Estimated by a model fitted to DFT

Formula, Method, Remark, Result
ScS(100) on top of Mo5Si3(101), ML-predicted r2SCAN+rVV10, -, work of separation (WoS) 2.05 J/m2
Co2MnSi(111) on top of Cu(110), ML-predicted r2SCAN+rVV10, -, work of separation (WoS) 3.84 J/m2
Fm-3m Au(111) on P4/mmm CuAu(001), ML-predicted r2SCAN+rVV10, -, work of separation (WoS) 3.03 J/m2
AgMg(110)/AlF3(01−12), ML-predicted r2SCAN+rVV10, this method failed a lab check: a work of adhesion's change between two substrates, interfacial cleavage energy 0.61 J/m2
KO(010) on top of SiC2N4(100), ML-predicted r2SCAN+rVV10, -, work of separation (WoS) 0.85 J/m2
In(101) on top of Zr3Te(100), ML-predicted r2SCAN+rVV10, -, work of separation (WoS) 2.18 J/m2
P63/mmc Ti2AlC(0001) on Fm-3m PbTe(110), ML-predicted r2SCAN+rVV10, this method failed a lab check: work of separation, work of separation (WoS) 2.07 J/m2
PtAl(100) on top of Tc(10-11), ML-predicted r2SCAN+rVV10, -, work of separation (WoS) 4.08 J/m2
Lu(10-10) on top of HfGeO4(001), ML-predicted r2SCAN+rVV10, this method failed a lab check: work of separation, work of separation (WoS) 3.57 J/m2
BAsO4(100) on top of tetragonal GeO2(101), ML-predicted r2SCAN+rVV10, -, work of separation (WoS) 0.43 J/m2
YCu5(0001) on top of MgSiAs2(001), ML-predicted r2SCAN+rVV10, this method failed a lab check: work of separation, work of separation (WoS) 2.06 J/m2
rhombohedral BaTiO3(11-20) on top of CuBr(110), ML-predicted r2SCAN+rVV10, -, work of separation (WoS) 0.8 J/m2
SmSF(001) on top of MgBr2(0001), ML-predicted r2SCAN+rVV10, -, work of separation (WoS) 0.18 J/m2
Cu2SnTe3(101) on top of PtS2(0001), ML-predicted r2SCAN+rVV10, this method failed a lab check: work of separation, work of separation (WoS) 0.53 J/m2
PdSi(101) on top of Li3As(10-11), ML-predicted r2SCAN+rVV10, this method failed a lab check: work of separation, work of separation (WoS) 1.24 J/m2
YB2(11-20) on top of SrPd2(110), ML-predicted r2SCAN+rVV10, -, work of separation (WoS) 2.72 J/m2
Pnma ZrPtGe(001) on Cmc21 K2Se3(110), ML-predicted r2SCAN+rVV10, this method failed a lab check: work of separation, work of separation (WoS) 1.33 J/m2
AgLaOS(001) on top of Cu3NbSe4(100), ML-predicted r2SCAN+rVV10, -, work of separation (WoS) 1.32 J/m2
PtGe2(110) on top of NaCl(100), ML-predicted r2SCAN+rVV10, this method failed a lab check: work of separation, work of separation (WoS) 0.2 J/m2
LuMg(100) on top of PdHg(110), ML-predicted r2SCAN+rVV10, -, work of separation (WoS) 2.94 J/m2
Fe(110)/MgAl2O4(001), ML-predicted r2SCAN+rVV10, this method failed a lab check: a work of adhesion's change between two substrates, interfacial cleavage energy 1.08 J/m2
Cu3Au(100) on top of CuAl2(101), ML-predicted r2SCAN+rVV10, -, work of separation (WoS) 3.06 J/m2
Pd3Sn(111) on top of MoC(10-10), ML-predicted r2SCAN+rVV10, -, work of separation (WoS) 3.23 J/m2
TbHg(100) on top of CaZnF4(101), ML-predicted r2SCAN+rVV10, this method failed a lab check: work of separation, work of separation (WoS) 2.36 J/m2
ZnPdF6(0001) on top of cubic C(111), ML-predicted r2SCAN+rVV10, -, work of separation (WoS) 1.72 J/m2
LuRh2(110) on top of Pt2Si(101), ML-predicted r2SCAN+rVV10, -, work of separation (WoS) 3.73 J/m2
Ta5Ge3(110) on top of Nb(100), ML-predicted r2SCAN+rVV10, -, work of separation (WoS) 4.24 J/m2
β-W(110) on top of Co2Si(001), ML-predicted r2SCAN+rVV10, -, work of separation (WoS) 5.2 J/m2
ZrRh3(111) on top of rhombohedral Ga2O3(01-12), ML-predicted r2SCAN+rVV10, this method failed a lab check: work of separation, work of separation (WoS) 2.48 J/m2
TiAl(001) on top of Cr2AlC(0001), ML-predicted r2SCAN+rVV10, -, work of separation (WoS) 5.37 J/m2
NbIr3(110) on top of CuAl(11-2), ML-predicted r2SCAN+rVV10, -, work of separation (WoS) 4.9 J/m2
Fe2B(001) on top of LaGa2(0001), ML-predicted r2SCAN+rVV10, -, work of separation (WoS) 3.22 J/m2